# Surrogate-model predictions for known or invented materials (not simulated directly)

With ML-r2SCAN+rVV10, we obtain for BaSrMgTe₃ [Pnma] an isotropic average of the lattice thermal conductivity tensor at 300 K without isotopic disorder (phonon Boltzmann equation, r2SCAN meta-GGA) of 1.06 W/(m K).

Calculations on ZnMo₈O₁₀ [Cc] (at T = 300 K) with ML-r2SCAN+U yield an isotopically pure lattice thermal conductivity of 9.4 W/(m K).

Calculations on CdSiAsP [Pca21] (at 300 K) with ML-r²SCAN yield an isotopically pure lattice thermal conductivity of 8.6 W/(m K).

With ML-r2SCAN+rVV10, we obtain for Te₉As₈Se₃ [Aem2] (temperature: 300) an isotropic average of the lattice thermal conductivity tensor at 300 K without isotopic disorder (phonon Boltzmann equation, r2SCAN meta-GGA) of 0.94 W/(m K).

Calculations on neodymium arsenate [C2/c] (at T = 300 K) with ML-r²SCAN yield an isotopically pure lattice thermal conductivity of 5.6 W/(m K).

Calculations on CoFe2F8 [I-42m] (at 300 K) with ML-r2SCAN+U yield an isotopically pure lattice thermal conductivity of 3.9 W/(m K).

With ML-r²SCAN, we obtain for Cs₂PtO₂ [P6₃/mmc] (temperature: 300) an isotropic average of the lattice thermal conductivity tensor at 300 K without isotopic disorder (phonon Boltzmann equation, r2SCAN meta-GGA) of 3.4 W/(m K).

With ML-r2SCAN+rVV10, we obtain for InSiPS [P6₃mc] (at T = 300 K) an isotopically pure lattice thermal conductivity of 23.0 W/(m K).